Q: What does ML-r²SCAN+rVV10 with HSE06 band edges give for I on S's site in Sb2Te2S (R-3m) (in the growth that favours it most) (remark: further charges may be stable)?
A: The formation energy (charge -1, Fermi level at VBM) is 2.28 eV.

Task: estimate the ML-r²SCAN with HSE06 band edges result for a magnesium substitutional on nitrogen in Be1 Li1 N1 (P21/c) (in the growth that favours it most) (remark: further charges may be stable).
Answer: formation energy (charge -1, Fermi level at VBM) 8.15 eV

Q: What does ML-r²SCAN+rVV10 with HSE06 band edges give for As on Te's site in MoTe2 (R3m) (in the growth that favours it most) (remark: further charges may be stable)?
A: The formation energy (charge -1, Fermi level at VBM) is 1.05 eV.

Q: What does ML-r²SCAN+rVV10 with HSE06 band edges give for Bi on Zn's site in Zn3BeTe4 (I-42m) (in the growth that favours it most) (remark: further charges may be stable)?
A: The formation energy (charge -1, Fermi level at VBM) is 3.36 eV.

Q: What does ML-r²SCAN+rVV10 with HSE06 band edges give for a silicon substitutional on bismuth in Bi1 In1 S3 (R3m) (in the growth that favours it most) (remark: further charges may be stable)?
A: The formation energy (charge -1, Fermi level at VBM) is 3.09 eV.

Task: estimate the ML-r²SCAN+rVV10 with HSE06 band edges result for a hydrogen interstitial in arsenic(III) sulfide (P21/c) (in the growth that favours it most) (remark: further charges may be stable).
Answer: formation energy (charge -1, Fermi level at VBM) 3.30 eV

Q: What does ML-r²SCAN with HSE06 band edges give for a cerium substitutional on lanthanum in lanthanum zirconate pyrochlore (in the growth that favours it most) (remark: further charges may be stable)?
A: The formation energy (charge -1, Fermi level at VBM) is 4.50 eV.

Q: What does ML-r²SCAN+rVV10 with HSE06 band edges give for a nickel substitutional on indium in indium(III) arsenide (P63mc) (in the growth that favours it most) (remark: further charges may be stable)?
A: The formation energy (charge -1, Fermi level at VBM) is 2.05 eV.

Q: What does ML-r²SCAN with HSE06 band edges give for a hydrogen interstitial in lithium orthothioborate (Pnma) (in the growth that favours it most) (remark: further charges may be stable)?
A: The formation energy (charge -1, Fermi level at VBM) is 4.06 eV.

Q: What does ML-r²SCAN with HSE06 band edges give for a hydrogen interstitial in Cu1 O2 Y1 (R-3m) (in the growth that favours it most) (remark: further charges may be stable)?
A: The formation energy (charge -1, Fermi level at VBM) is 4.00 eV.

Task: estimate the ML-r²SCAN+rVV10 with HSE06 band edges result for a selenium-on-aluminum antisite defect in Al1 Ba1 Ga1 Se4 (P4/nbm) (in the growth that favours it most) (remark: further charges may be stable).
Answer: formation energy (charge -1, Fermi level at VBM) 3.14 eV

Task: estimate the ML-r²SCAN with HSE06 band edges result for a tin substitutional on bismuth in Bi10 Mo3 O24 (C2) (in the growth that favours it most) (remark: further charges may be stable).
Answer: formation energy (charge -1, Fermi level at VBM) 3.55 eV